Surrogate-model predictions

crystal; method; remark; work of separation [J m⁻²]
cubic Ge(100) grown on tetragonal AuBr(001); estimated r2SCAN+rVV10; -; 0.32
cubic Nb₃Au(111) grown on tetragonal NbIr(101); estimated r2SCAN+rVV10; -; 4.26
cubic Ti₂C(100) grown on cubic Li₃NbO₄(100); estimated r2SCAN+rVV10; this method failed a lab check: work of separation; 2.54
P213 RuSi(100) on P-3m1 Ho2O2Se(0001); estimated r2SCAN+rVV10; -; 1.41
TiSi₂(001) (Cmcm) grown on cubic Pd(110); estimated r2SCAN+rVV10; -; 4.49
HfO₂(110) (Pca2₁) grown on orthorhombic Sr₃GeO(100); estimated r2SCAN+rVV10; -; 1.54
tetragonal Ta₂Ni(110) grown on hexagonal MoP(101̄0); estimated r2SCAN+rVV10; -; 4.52
hexagonal ZrTe(101̄1) grown on cubic NiMnSb(111); estimated r2SCAN+rVV10; -; 2.57
cubic KI(100) grown on cubic BN(100); estimated r2SCAN+rVV10; -; 0.32
P63/mmc Ti2GaN(0001) on C2/m Pt3Si(110); estimated r2SCAN+rVV10; -; 5.34
hexagonal Ho(101̄0) grown on orthorhombic Ni₂Ge(001); estimated r2SCAN+rVV10; -; 3.93
orthorhombic ScGe₂(010) grown on cubic TmTl(110); estimated r2SCAN+rVV10; -; 2.24
tetragonal Zr₅Te₄(110) grown on orthorhombic CuSe₂(001); estimated r2SCAN+rVV10; -; 1.35
rhombohedral Bi₂Te₂Se(0001) grown on rhombohedral Bi₂GeTe₄(0001); estimated r2SCAN+rVV10; -; 0.3
Pb(001)/MgTiO₃(0001) (ilmenite type) interface; estimated r2SCAN+rVV10; this method failed a lab check: a work of adhesion's change between two substrates; 0.5
cubic LaPt₂(111) grown on trigonal CaMg₂Sb₂(0001); estimated r2SCAN+rVV10; this method failed a lab check: work of separation; 1.61